Estimates from a network trained on simulations for materials that may not exist

| Compound | Symmetry | Case | Theory | Result |
|---|---|---|---|---|
| Mg$_3$Se$_2$S | Cmc2$_1$, No. 36 | temperature: 300 | ML-DFT-r2SCAN | mean κ$_{lat}$ at 300 K with no phonon–isotope scattering (r2SCAN phonon BTE) 12.6 W/mK |
| Sr$_2$CaCu$_3$F$_{12}$ | P4$_3$, No. 78 | at 300 K | ML-DFT-r2SCAN | κ$_L$ (isotopically pure) 1.20 W/mK |
| KLiBe4F10 | P1 | at 300 K | ML-DFT-r2SCAN | κ$_L$ (isotopically pure) 1.17 W/mK |
| Na$_2$HfGe$_2$O$_7$ | P$\bar{1}$, No. 2 | at 300 K | ML-DFT-r2SCAN | κ$_L$ (isotopically pure) 1.75 W/mK |
| LiInGe$_2$N$_4$ | I$\bar{4}$2m, No. 121 | temperature: 300 | ML-r2SCAN+rVV10 | mean κ$_{lat}$ at 300 K with no phonon–isotope scattering (r2SCAN phonon BTE) 61 W/mK |
| BaCuYF$_7$ | C2/m, No. 12 | at 300 K | ML-DFT-r2SCAN | κ$_L$ (isotopically pure) 1.47 W/mK |
| Zn$_2$Ge$_2$As$_3$P | C2, No. 5 | - | ML-r2SCAN+rVV10 | mean κ$_{lat}$ at 300 K with no phonon–isotope scattering (r2SCAN phonon BTE) 21.3 W/mK |
| Ra$_2$ScNbO$_6$ | Fm$\bar{3}$m, No. 225 | at 300 K | ML-DFT-r2SCAN | κ$_L$ (isotopically pure) 6.5 W/mK |
| NaTbCl$_4$ | I4$_1$/a, No. 88 | temperature: 300 | ML-r2SCAN+rVV10 | mean κ$_{lat}$ at 300 K with no phonon–isotope scattering (r2SCAN phonon BTE) 0.90 W/mK |
| NaSnB6 | Cmce | at 300 K | ML-DFT-r2SCAN | κ$_L$ (isotopically pure) 15.7 W/mK |
| Al$_3$Ga$_2$BSb$_4$P$_2$ | P$\bar{3}$, No. 147 | temperature: 300 | ML-r2SCAN+rVV10 | mean κ$_{lat}$ at 300 K with no phonon–isotope scattering (r2SCAN phonon BTE) 20.6 W/mK |
| Ca$_2$OsSe$_2$ | P2$_1$/c, No. 14 | temperature: 300 | ML-r2SCAN+rVV10 | mean κ$_{lat}$ at 300 K with no phonon–isotope scattering (r2SCAN phonon BTE) 2.46 W/mK |
| Ga2Ge3S9 | P-1 | at 300 K | ML-DFT-r2SCAN | κ$_L$ (isotopically pure) 2.92 W/mK |
| SrCaSc2F10 | I4/mmm | at 300 K | ML-DFT-r2SCAN | κ$_L$ (isotopically pure) 2.65 W/mK |
| SrCa$_2$Te$_3$ | Immm, No. 71 | at 300 K | ML-r2SCAN+rVV10 | κ$_L$ (isotopically pure) 7.2 W/mK |
| BaGeB2S6 | P1 | - | ML-r2SCAN+rVV10 | mean κ$_{lat}$ at 300 K with no phonon–isotope scattering (r2SCAN phonon BTE) 3.22 W/mK |
| CdPuF$_6$ | R$\bar{3}$, No. 148 | at 300 K | ML-r2SCAN+U | κ$_L$ (isotopically pure) 2.00 W/mK |
| AgCuAl$_2$S$_4$ | I$\bar{4}$2m, No. 121 | - | ML-r2SCAN+rVV10 | mean κ$_{lat}$ at 300 K with no phonon–isotope scattering (r2SCAN phonon BTE) 3.3 W/mK |
| BeAl2VO6 | P21/c | at 300 K | ML-DFT-r2SCAN | κ$_L$ (isotopically pure) 12.9 W/mK |
| BaSrAl4O8 | P-1 | at 300 K | ML-DFT-r2SCAN | κ$_L$ (isotopically pure) 3.03 W/mK |
| TaBe$_{15}$CoSnS$_{20}$ | P1, No. 1 | - | ML-r2SCAN+rVV10 | mean κ$_{lat}$ at 300 K with no phonon–isotope scattering (r2SCAN phonon BTE) 6.5 W/mK |
| Pb$_2$Cu(VO$_4$)$_2$ | C2/m, No. 12 | at 300 K | ML-DFT-r2SCAN | κ$_L$ (isotopically pure) 1.36 W/mK |
| NaGe$_2$GaS$_4$ | I$\bar{4}$2m, No. 121 | at 300 K | ML-DFT-r2SCAN | κ$_L$ (isotopically pure) 1.74 W/mK |
| lithium osmate | R3c, No. 161 | at 300 K | ML-DFT-r2SCAN | κ$_L$ (isotopically pure) 16.8 W/mK |
| NaGaGe3O8 | P-1 | at 300 K | ML-DFT-r2SCAN | κ$_L$ (isotopically pure) 2.15 W/mK |
| Ba$_2$CdSe$_3$ | Pnma, No. 62 | - | ML-r2SCAN+rVV10 | mean κ$_{lat}$ at 300 K with no phonon–isotope scattering (r2SCAN phonon BTE) 1.49 W/mK |
| YNiBi | F-43m | temperature: 300 | ML-DFT-r2SCAN | mean κ$_{lat}$ at 300 K with no phonon–isotope scattering (r2SCAN phonon BTE) 8.8 W/mK |
| Zr$_2$O$_3$Te | Pmn2$_1$, No. 31 | at 300 K | ML-r2SCAN+rVV10 | κ$_L$ (isotopically pure) 8.9 W/mK |
| Cs$_2$BaPbCl$_6$ | P2$_1$/c, No. 14 | at 300 K | ML-r2SCAN+rVV10 | κ$_L$ (isotopically pure) 0.42 W/mK |
| CsMg$_2$BeSb$_{13}$ | P4bm, No. 100 | temperature: 300 | ML-r2SCAN+rVV10 | mean κ$_{lat}$ at 300 K with no phonon–isotope scattering (r2SCAN phonon BTE) 0.68 W/mK |
| BaNi2OS2 | Pmmn | at 300 K | ML-DFT-r2SCAN | κ$_L$ (isotopically pure) 3.4 W/mK |
| K$_2$PtO$_3$ | P6$_3$/mcm, No. 193 | at 300 K | ML-DFT-r2SCAN | κ$_L$ (isotopically pure) 8.4 W/mK |